Surrogate-model predictions

| compound | method | remark | work of separation [J/m²] |
|---|---|---|---|
| P-3m1 SiTe2(0001) on Fd-3m C(111) | ML-estimated r2SCAN+rVV10 | this method failed a lab check: work of separation | 2 |
| ThGe (100) [Fm-3m] on a CaAg (111) [Cmcm] substrate | ML-estimated r2SCAN+rVV10 | - | 1.42 |
| Al3Sc(111) on MoB2(01−12) (rhombohedral MoB2 structure) | ML-estimated r2SCAN+rVV10 | this method has passed no lab check, and failed one on pairs that react | 3.18 |
| TiH2 (101) [I4/mmm] on a ThN (100) [Fm-3m] substrate | ML-estimated r2SCAN+rVV10 | - | 1.56 |